Approximate values from a learned model for materials that may not exist (not simulated directly):

Calculations on SmAg₄Cd (space group No. 216) with ML-r2SCAN yield an elastic modulus of 90 GPa.
With ML-r2SCAN + SOC, we obtain for C9H10BrNbO5S (space group P-1) a r2SCAN gap with SOC of 2.60 eV.